Learned estimates of DFT results for known or invented materials (not first-principles results):

Calculations on the single-layer GaS/PdBi2 interface with ML-r2SCAN+rVV10 yield an unrelaxed work of adhesion of 0.3 J/m2.

With ML-r2SCAN+rVV10, we obtain for monolayer PtTe2 on ZrSiSe an unrelaxed work of adhesion of 0.3 J/m2.

With ML-r2SCAN+rVV10, we obtain for the single-layer ZrS2/CoSi2(110) interface an unrelaxed work of adhesion of 0.8 J/m2.

With ML-r2SCAN+rVV10, we obtain for the single-layer InSe/CoSi2(110) interface an unrelaxed work of adhesion of 0.6 J/m2.

With ML-r2SCAN+rVV10, we obtain for the single-layer ZrSe3/As(0001) interface an unrelaxed work of adhesion of 0.3 J/m2.

With ML-r2SCAN+rVV10, we obtain for monolayer MoS2 on Zr(10-10) an unrelaxed work of adhesion of 3.1 J/m2.

With ML-r2SCAN+rVV10, we obtain for monolayer PdSe2 on Os(10-10) an unrelaxed work of adhesion of 4.6 J/m2.

With ML-r2SCAN+rVV10, we obtain for the single-layer SnS2/CoSi2(110) interface an unrelaxed work of adhesion of 4.1 J/m2.

With ML-r2SCAN+rVV10, we obtain for the single-layer GaTe/NbS2 interface an unrelaxed work of adhesion of 0.3 J/m2.

Calculations on the single-layer SnO/HfTe2 interface with ML-r2SCAN+rVV10 yield an unrelaxed work of adhesion of 0.2 J/m2.

With ML-r2SCAN+rVV10, we obtain for monolayer WS2 on Ni(111) an unrelaxed work of adhesion of 1.2 J/m2.

With ML-r2SCAN+rVV10, we obtain for the single-layer InSe/Mo(110) interface an unrelaxed work of adhesion of 4.1 J/m2.